At the ML-r2SCAN+rVV10 shifted to the HSE06 gap level, triclinic Ca(AsF6)2 (space group P-1) shows a direct optical absorption coefficient α at λ = 589 nm of 0 per μm.
According to ML-r2SCAN shifted to the HSE06 gap, monoclinic K2Hg2Mo3O12 (space group P2_1/c) has a direct optical absorption coefficient α at λ = 589 nm of 0 per μm.